Surrogate-model predictions (not calculations):

With ML-HSE06, we obtain for Rb2NaInH6 (#225) an electronic dielectric constant of 3.28.
Calculations on F at the S position in RbPt2S3 (#166) with ML-DD-RSH-CAM (remark: further charges may be stable) yield a (0/1-) thermodynamic transition level above the valence band edge of 1.93 eV.
Calculations on Ca4La6Al4Ga3 (P-1) with ML-r2SCAN yield a bulk modulus K of 40.2 GPa.
With ML-r2SCAN, we obtain for the (001) surface of As4SnS2 (Cmcm) an E_surf of 0.10 J m⁻².
With ML-r2SCAN+rVV10, we obtain for non-crystalline Sb47Ge11Te42 (remark: a learned potential made the glass) a formation energy per atom (E_form) of 0.06 eV per atom.
With ML-r2SCAN, we obtain for MgNi3In2 (#65) an estimated VBM–CBM gap of 0.00 eV.
Calculations on ordered Ca0.5Sr0.5TeO3 (#15) with ML-r2SCAN yield a CBM effective mass of 2.21 m_e.
Calculations on an YAu contact on Ge(001) with ML-r2SCAN with HSE06 band edges (remark: this method failed a lab check) yield a Schottky barrier to the conduction band of 0.22 eV.
With ML-r2SCAN, we obtain for Sc2Ga2MoN6 (#2) a bulk modulus K of 156 GPa.
Calculations on Ag(001) on MgWO4(010) (wolframite structure) with ML-r2SCAN+rVV10 (remark: this method failed a lab check) yield a work of separation (WoS) of 0.55 J m⁻².
With ML-r2SCAN, we obtain for Sr2In2Ni (#12) a shear modulus of 17.0 GPa.
Calculations on F-43m CuI(110) on Ia-3 Sc2O3(110) with ML-r2SCAN+rVV10 (remark: this method failed a lab check) yield a work of interfacial separation of 0.49 J m⁻².